A fitted model's guesses for real and hypothetical materials

[ML-r²SCAN] Bi₂O(SeO₄)₂ (P1̄): elastic modulus c13 = 26 GPa
[ML-r2SCAN+rVV10] Ta₁₇S₂ (P2₁/c): elastic modulus c13 = 144 GPa
[ML-r²SCAN] ordered Ti₂In₂.₅Ga₀.₅ (P4/mmm): elastic modulus c13 = 62 GPa
[ML-r²SCAN] Sr3AlO4F (Pnma): elastic modulus c13 = 58 GPa